Surrogate-model predictions

ML-predicted DFT-HSE06 gives Ni on Hf's site next to interstitial O in monoclinic HfO2 [P21/c] (remark: shallow levels aren't counted) an E(2+/1+) - E_VBM of 0.72 eV.
ML-estimated DFT-HSE06 predicts that interstitial Li next to interstitial Si in diamond cubic Si [Fd-3m] (remark: shallow levels aren't counted) has an E_CBM - E(0/1−) of 0.26 eV.
ML-estimated DFT-HSE06 predicts that Mg on Zr's site next to interstitial N in monoclinic ZrO2 [P21/c] has a complex binding energy (positive = bound) for Mg_Zr²⁻ + N_i¹⁺ ⇌ (Mg_Zr–N_i)¹⁻ of 1.26 eV.
ML-DFT-HSE06 gives the (Al_Si + Ni_i) complex in 4H-SiC [#186] (remark: shallow levels aren't counted) an E(1+/0) - E_VBM of 0.65 eV.
ML-DFT-r2SCAN gives migration of the Cd interstitial in hexagonal La2O3 [#164] (+2 charge state) a migration barrier of 0.69 eV.
ML-predicted DFT-HSE06 gives the (Ba_In + O_Zn) complex in monoclinic InGaZnO4 [#10] (ordered alloy phase) (remark: shallow levels aren't counted) an acceptor ionization energy (0/1−) of 1.91 eV.
ML-estimated DFT-HSE06 gives the (Al_Zn + Zn_i) complex in ZnO a complex binding energy (positive = bound) for Al_Zn¹⁺ + Zn_i²⁺ ⇌ (Al_Zn–Zn_i)³⁺ of -1.08 eV.
ML-predicted DFT-HSE06 predicts that P on Ga's site next to interstitial C in wurtzite GaN [P63mc] (remark: shallow levels aren't counted) has an E(2+/1+) - E_VBM of 1.68 eV.